Machine-learning estimates, not calculations

- orthorhombic BaAg$_{2}$(011)/cubic LuNiSb(110) interface: ML-predicted r²SCAN+rVV10 (remark: this method failed a lab check: work of separation) work of separation (WoS) 1.6 J/m2
- orthorhombic Sr$_{2}$Si(100)/grossite CaAl$_{4}$O$_{7}$(100) interface: ML-predicted r²SCAN+rVV10 work of separation (WoS) 1 J/m2
- Pnma PdSi(101) on F-43m BeS(100): ML-predicted r²SCAN+rVV10 (remark: this method failed a lab check: work of separation) work of separation (WoS) 1 J/m2
- orthorhombic MoP$_{2}$(111)/cubic LuRh$_{2}$(111) interface: ML-predicted r²SCAN+rVV10 work of separation (WoS) 3.6 J/m2
- SrSnO$_{3}$(001)–CuZn(110) interface: ML-predicted r²SCAN+rVV10 (remark: this method failed a lab check: a work of adhesion's change between two substrates) interfacial cleavage energy 1.3 J/m2
- Pnma Co2Si(101) on P4/mbm Nb3B2(111): ML-predicted r²SCAN+rVV10 work of separation (WoS) 5 J/m2
- P63/mmc Hf(0001) on Pm-3m CsBr(110): ML-predicted r²SCAN+rVV10 (remark: this method failed a lab check: work of separation) work of separation (WoS) 0.6 J/m2
- orthorhombic Ru$_{2}$Si(001)/trigonal Pr$_{2}$O$_{2}$S(01$\bar{1}$1) interface: ML-predicted r²SCAN+rVV10 (remark: this method failed a lab check: work of separation) work of separation (WoS) 1.4 J/m2
- Al(111) on Mo2N(100) (anti-anatase structure): ML-predicted r²SCAN+rVV10 (remark: this method has passed no lab check, and failed one on pairs that react) interfacial cleavage energy 2.8 J/m2
- hexagonal Ti$_{2}$AlC(0001)/rhombohedral LaAlO$_{3}$(11$\bar{2}$0) interface: ML-predicted r²SCAN+rVV10 (remark: this method failed a lab check: work of separation) work of separation (WoS) 2.5 J/m2
- P4/mbm Mo3B2(100) on Pm-3m MgAu(111): ML-predicted r²SCAN+rVV10 work of separation (WoS) 2.7 J/m2
- Y$_{2}$Si$_{2}$O$_{7}$(111)–Cu(111) interface: ML-predicted r²SCAN+rVV10 (remark: this method failed a lab check: a work of adhesion's change between two substrates) interfacial cleavage energy 0.8 J/m2
- Fm-3m Li2Se(110) on Fd-3m ZnAl2O4(110): ML-predicted r²SCAN+rVV10 work of separation (WoS) 1.4 J/m2
- rhombohedral PdCoO$_{2}$(01$\bar{1}$2)/cubic LuRh$_{2}$(111) interface: ML-predicted r²SCAN+rVV10 work of separation (WoS) 3.3 J/m2
- hexagonal CuS(0001)/body-centered cubic Mo(100) interface: ML-predicted r²SCAN+rVV10 work of separation (WoS) 3.9 J/m2
- tetragonal Cu$_{2}$CdGeSe$_{4}$(001)/orthorhombic CaNb$_{2}$O$_{4}$(100) interface: ML-predicted r²SCAN+rVV10 work of separation (WoS) 1 J/m2
- SiO$_{2}$(110) (I$\bar{4}$2d)/cubic MgTe$_{2}$(100) interface: ML-predicted r²SCAN+rVV10 work of separation (WoS) 1.4 J/m2
- P21 HfZrO4(001) [ferroelectric hafnia (100)] on Fm-3m ZrO2(110): ML-predicted r²SCAN+rVV10 work of separation (WoS) 2 J/m2
- I-42d ZnSiAs2(110) on R-3m RbDyO2(10-14): ML-predicted r²SCAN+rVV10 work of separation (WoS) 0.8 J/m2
- hcp Er(0001)/TiSi$_{2}$(001) (Fddd) interface: ML-predicted r²SCAN+rVV10 work of separation (WoS) 3.1 J/m2
- monoclinic Pd$_{5}$B$_{2}$(100)/orthorhombic KO(111) interface: ML-predicted r²SCAN+rVV10 (remark: this method failed a lab check: work of separation) work of separation (WoS) 0.8 J/m2
- anti-ThCr2Si2-type Gd$_{2}$BiO$_{2}$(103)/B2 HoHg(111) interface: ML-predicted r²SCAN+rVV10 work of separation (WoS) 1.9 J/m2
- Fd-3m LaRh2(111) on R-3m Ba3P2O8(0001): ML-predicted r²SCAN+rVV10 (remark: this method failed a lab check: work of separation) work of separation (WoS) 1.3 J/m2
- orthorhombic ZrGe$_{2}$(010)/rhombohedral YOF(0001) interface: ML-predicted r²SCAN+rVV10 (remark: this method failed a lab check: work of separation) work of separation (WoS) 0.6 J/m2